Rough figures, taken from calculations and perturbed at random.

What does approximate r2SCAN give for the migration barrier (within the (0 0 1) plane) of migration of the gold interstitial in SnO (P4/nmm, tetragonal, 1+ charge state)? about 0.12 eV.
Approximate HSE06 | migration of the hydrogen interstitial in YOF (R$\bar{3}$m, rhombohedral, 1- charge state) | migration barrier (in all three dimensions) | 1.2 eV
The migration barrier (within the (0 0 1) plane) that approximate HSE06 assigns to migration of the oxygen interstitial in GaN (neutral charge state) is about 2.4 eV.
At the approximate HSE06 level, the migration barrier (along [0 0 1]) for vanadium migration by the interstitial mechanism in GeO2 (P42/mnm, rutile, charge +2, unpaired electrons: 3) is 1.1 eV.
For reference, the approximate HSE06 migration barrier (along [0 0 1]) for migration of the cobalt interstitial in ZrSiO$_4$ (I4$_1$/amd, zircon-type, 1+ charge state, unpaired electrons: 2) (remark: By the program's test, r2SCAN's top is a crossing of two electronic states, and not a smooth saddle) is about 0.72 eV.
The entry for migration of the N$_{\mathrm{As}}$–V$_{\mathrm{As}}$ pair in GaAs (1- charge state) (remark: The lowest form's or the saddle's largest moves, in the smaller cell and then in HSE06, add up to over 0.8 Å, so HSE06's value is less sure) records the approximate HSE06 migration barrier (in all three dimensions) as about 1.79 eV.
For the migration barrier (along [0 0 1]) of N migration by the vacancy mechanism in HfO2 (Pca21, polar orthorhombic, on O's site, paired with a vacancy of O, charge -1) (remark: The program warned of excitonic_instability at the lowest form or on the highest hop, so an electronic state may not be the lowest; At the highest saddle the closed shell isn't the lowest electronic state; If the spin changes on the way, to 2 unpaired electrons, the barrier in HSE06 could be as low as 3.03 eV), approximate HSE06 yields about 2.83 eV.
For migration of the B$_{\mathrm{Si}}$–V$_{\mathrm{Si}}$ pair in SiC (P6$_3$mc, 4H, 2- charge state, unpaired electrons: 3), the migration barrier (within the (0 0 1) plane) expected from approximate HSE06 is 3.51 eV.
In approximate r2SCAN, the migration barrier (within the (0 0 1) plane) associated with migration of the S$_{\mathrm{Si}}$–V$_{\mathrm{Si}}$ pair in SiC (P6$_3$mc, 4H, 1+ charge state, unpaired electrons: 1) is about 5.9 eV.
Within approximate r2SCAN, the migration barrier (along [0 0 1]) for migration of the hydrogen interstitial in HfSiO$_4$ (I4$_1$/amd, zircon-type, 1+ charge state) comes to about 0.28 eV.
For Sn migration by the vacancy mechanism in BAs (F-43m, zinc-blende, on B's site, paired with a vacancy of B, charge -2) (remark: The r2SCAN search in 216 sites also met a path whose top is at only about 3.6 eV), the migration barrier (in all three dimensions) at the approximate HSE06 level of theory is 4.4 eV.
